trigonal Ba₂Au₄InSn (#164)
functional: ML-r²SCAN
bulk modulus: 52 GPa

trigonal Li₂UN₂ (#164)
functional: ML-r²SCAN
bulk modulus: 110 GPa

Zr10VZnC6 (C2/m)
functional: ML-r²SCAN
bulk modulus: 142 GPa

Sc3Ti4Nb9Zn4Sn2 (R3m)
functional: ML-r²SCAN
bulk modulus: 124 GPa

tetragonal TiW₂Au (#129)
functional: ML-r²SCAN
bulk modulus: 218 GPa

monoclinic EuFeSbP (#11)
functional: ML-r²SCAN
bulk modulus: 53 GPa

orthorhombic K₈BaCa₃Cd₄Sb₈ (#33)
functional: ML-r2SCAN+rVV10
bulk modulus: 25.7 GPa

rhombohedral La₃Ni₆MgB₂ (#166)
functional: ML-r²SCAN
bulk modulus: 104 GPa